{"formula": "Hg0.625Cd0.375Te/Zn0.125Cd0.25Mg0.625Te on CdTe(001)", "xc": "ML-HSE06 + spin-orbit coupling", "remark": "this method failed a lab check", "ΔEv (first layer relative to the second layer) [eV]": 0.68}
{"formula": "junction between Zn0.3125Cd0.6875Se and InAs0.8125Sb0.1875 grown on In0.1875Al0.8125As(001)", "xc": "ML-HSE06 + spin-orbit coupling", "remark": "this method failed a lab check", "ΔEv (first layer relative to the second layer) [eV]": -1.22}
{"formula": "Ca2ZnAs2", "sg": "Cmc21", "case": "(010) surface", "xc": "ML-r2SCAN", "E_surf [J/m^2]": 0.84}
{"formula": "Ba3Sn10Sb5Ru4O40", "sg": "No. 11", "xc": "ML-r2SCAN", "compression modulus [GPa]": 152}
{"formula": "Nb2O5(100) deposited on tetragonal BaTiO3(110)", "xc": "ML-r2SCAN+rVV10 with HSE06 band edges", "ΔEv (film relative to the substrate) [eV]": -0.16}
{"formula": "In6Fe4O13", "sg": "No. 9", "xc": "ML-HSE06, on the structure from r2SCAN+U", "high-frequency relative permittivity": 4.53}
{"formula": "BaCa2O3", "sg": "No. 164", "xc": "ML-r2SCAN", "r2SCAN electronic dielectric constant": 3.73}
{"formula": "Hf3CaSr2BaCs12Se16", "sg": "No. 10", "xc": "ML-HSE06", "estimated band gap [eV]": 2.66}
{"formula": "TaPt2 on InAlAs2(110)", "xc": "ML-r2SCAN", "interfacial energy [J/m^2]": 0.91}
{"formula": "film of YRh2 on AlSb(001)", "xc": "ML-r2SCAN with HSE06 band edges", "remark": "this method failed a lab check", "Ec − EF at the interface [eV]": 0.78}
{"formula": "Cs5Si4O6F9", "sg": "No. 15", "xc": "ML-HSE06", "estimated band gap [eV]": 6.89}
{"formula": "amorphous Al0.5Ca0.5O0.91N0.23 on monolayer WS2", "xc": "ML-r2SCAN with hybrid band edges", "remark": "a learned potential made the glass; this method failed a lab check", "conduction band offset (insulator relative to the semiconductor) [eV]": 2.54}
{"formula": "Sc2Si2O7(110) covered by Zr(0001)", "xc": "ML-r2SCAN+rVV10", "remark": "this method failed a lab check", "work per unit area to separate the interface into two free surfaces [J/m^2]": 1.73}
{"formula": "Sr3AsP", "sg": "No. 15", "xc": "ML-r2SCAN+rVV10", "r2SCAN-BTE orientationally averaged lattice thermal conductivity at room temperature in the isotopically pure limit [W/m·K]": 1.30}
{"formula": "Fm-3m Cs2SnCl6(110) on Pnma YFeO3(100)", "xc": "ML-r2SCAN+rVV10 with HSE06 band edges", "ΔEv (film relative to the substrate) [eV]": -1.93}
{"formula": "La3CuSiS7", "sg": "P63", "case": "Al on Si's site", "xc": "ML-r2SCAN with HSE06 band edges", "remark": "further charges may be stable", "(−/0) thermodynamic transition level above the valence band edge [eV]": 0.30}